Surrogate-model predictions for materials that may not exist

Compound & Theory & Remark & Electron barrier [eV] \\
\hline
P4/mmm NbRu(101) on P21/c HfO2(11-1) & ML-r2SCAN+rVV10 with HSE06 band edges & this method failed a lab check & 1.55 \\
cubic Cu(111) on top of cubic Nd2O3(110) & ML-r2SCAN+rVV10 with HSE06 band edges & this method failed a lab check; 4f levels left out & 2.02 \\
Pm-3m PrCd(110) on Ima2 Ca2Ga2O5(010) & ML-r2SCAN+rVV10 with HSE06 band edges & this method failed a lab check; 4f levels left out & 0.37 \\
Pm-3m TiRu(100) on Ia-3 Dy2O3(110) & ML-r2SCAN+rVV10 with HSE06 band edges & this method failed a lab check; 4f levels left out & 1.22 \\
Pm-3m Ni3Ge(100) on R-3m Al4C3(0001) & ML-r2SCAN+rVV10 with HSE06 band edges & this method failed a lab check & 0.81 \\
Imm2 Cu2SnTe3(010) on Pnma LaYO3(001) & ML-r2SCAN+rVV10 with HSE06 band edges & this method failed a lab check & 3.84 \\
hexagonal Ti3Al(0001) on top of tetragonal AlGaAs2(100) [zincblende (110)] & ML-r2SCAN+rVV10 with HSE06 band edges & this method failed a lab check & 0.63 \\
tetragonal TiAlN2(001) [rock salt (100)] on top of rhombohedral CuGaO2(01-12) & ML-r2SCAN+rVV10 with HSE06 band edges & this method failed a lab check & 0.37 \\